Surrogate-model predictions

compound  functional  remark  result
KBiS2(11-20) [R-3m] with a FeSe2(001) [Pnnm] overlayer  ML-r2SCAN+rVV10  -  work of interfacial separation 0.5 J m-2
I4/mmm TaNi2(110) on F-43m GaAs(111)A  ML-r2SCAN+rVV10  this method failed a lab check: work of separation  work of interfacial separation 2.79 J m-2
P4/mmm CoPt(100) on P3121 Te(10-10)  ML-r2SCAN+rVV10  this method failed a lab check: work of separation  work of interfacial separation 2.17 J m-2
Y3TaO7(010) [C2221] with a CaHCl(001) [P4/nmm] overlayer  ML-r2SCAN+rVV10  -  work of interfacial separation 0.64 J m-2
AgMg(110) in contact with RhSi(001)  ML-r2SCAN+rVV10  this method has passed no lab check, and failed one on pairs that react  work of separation (WoS) 2.4 J m-2
Cd(0001) [P63/mmc] with an IrSi(011) [Pnma] overlayer  ML-r2SCAN+rVV10  -  work of interfacial separation 1.71 J m-2
NiSi(001) [Pnma] with a NbIr(110) [P4/mmm] overlayer  ML-r2SCAN+rVV10  -  work of interfacial separation 4.35 J m-2
YP(100) [Fm-3m] with an AuSn4(010) [Ccce] overlayer  ML-r2SCAN+rVV10  -  work of interfacial separation 1 J m-2
CaSnF6(11-20) [R-3] with an AlTi4N3(0001) [P63/mmc] overlayer  ML-r2SCAN+rVV10  this method failed a lab check: work of separation  work of interfacial separation 3.1 J m-2
Cu3TaSe4(110) [P-43m] with a KYS2(10-14) [R-3m] overlayer  ML-r2SCAN+rVV10  -  work of interfacial separation 0.68 J m-2
AcH2(111) [Fm-3m] with a LiGa(111) [Fd-3m] overlayer  ML-r2SCAN+rVV10  -  work of interfacial separation 1.22 J m-2
BaCu2S2(100) [Pnma] with a Sr2B2O5(001) [P21/c] overlayer  ML-r2SCAN+rVV10  -  work of interfacial separation 1.16 J m-2
SrTe(100) [Fm-3m] with an Ag(111) [Fm-3m] overlayer  ML-r2SCAN+rVV10  this method failed a lab check: work of separation  work of interfacial separation 0.75 J m-2
KMgF3(100) [Pm-3m] with a Nb(110) [Im-3m] overlayer  ML-r2SCAN+rVV10  this method failed a lab check: work of separation  work of interfacial separation 0.8 J m-2
Cu3Sn(001) [Pmmn] with a Hf2Si(101) [I4/mcm] overlayer  ML-r2SCAN+rVV10  -  work of interfacial separation 2.92 J m-2
R-3m Cs2O(0001) on I4/mmm Ca2ZnN2(001)  ML-r2SCAN+rVV10  -  work of interfacial separation 0.27 J m-2
P213 PdGa(100) on I-42d CuPN2(110)  ML-r2SCAN+rVV10  this method failed a lab check: work of separation  work of interfacial separation 1.65 J m-2
Sc2Te3(001) [Fddd] with a SrF2(110) [Fm-3m] overlayer  ML-r2SCAN+rVV10  -  work of interfacial separation 0.68 J m-2
Fe3Al2Si4(001) [Cmcm] with a TaN(100) [Fm-3m] overlayer  ML-r2SCAN+rVV10  -  work of interfacial separation 3.15 J m-2
B6P(0001) [R-3m] with a Bi(0001) [R-3m] overlayer  ML-r2SCAN+rVV10  this method failed a lab check: work of separation  work of interfacial separation 1.51 J m-2
SrAgP(10-10) [P63/mmc] with a WN(10-10) [P-6m2] overlayer  ML-r2SCAN+rVV10  this method failed a lab check: work of separation  work of interfacial separation 0.71 J m-2
Sr4As2O(001) [I4/mmm] with a TiRu(100) [Pm-3m] overlayer  ML-r2SCAN+rVV10  this method failed a lab check: work of separation  work of interfacial separation 1.72 J m-2
Cr3Si(100) [Pm-3n] with a Rh2P(100) [Fm-3m] overlayer  ML-r2SCAN+rVV10  -  work of interfacial separation 5.04 J m-2
ZnCN2(110) [I-42d] with a Ni3Sn4(100) [C2/m] overlayer  ML-r2SCAN+rVV10  this method failed a lab check: work of separation  work of interfacial separation 1.1 J m-2